# Learned estimates of DFT results for possibly hypothetical materials (not first-principles results)

1. I4/mcm TlInSe2(100) on R-3c Al2O3(0001): ML-r2SCAN+rVV10 (remark: this method failed a lab check) W_sep 0.49 J m-2
2. Ga4GeO8(001) on a tetragonal zirconia(001) substrate: ML-r2SCAN+rVV10 (remark: this method failed a lab check) W_sep 1.86 J m-2
3. Fm-3m Ca(111) on Fm-3m Cu(110), fit 4: ML-r2SCAN+rVV10 (remark: this method failed a lab check) W_sep 2.29 J m-2
4. Pm-3m Ca3BiN(110) on Pmc21 InGaN2(100) [wurtzite (11-20)]: ML-r2SCAN+rVV10 (remark: this method failed a lab check) W_sep 1.40 J m-2
5. tantalum carbide (100) on an Ir3Ge7(110) substrate: ML-r2SCAN+rVV10 (remark: this method failed a lab check) W_sep 1.86 J m-2
6. barium fluoride (110) on a gadolinium niobate (010) substrate: ML-r2SCAN+rVV10 (remark: this method failed a lab check) W_sep 0.62 J m-2
7. Ti5Te4(110) on a tungsten diselenide (0001) substrate: ML-r2SCAN+rVV10 (remark: this method failed a lab check) W_sep 0.28 J m-2
8. Cmcm BaZnOS(010) on Pmn21 Cu3PSe4(010): ML-r2SCAN+rVV10 (remark: this method failed a lab check) W_sep 0.48 J m-2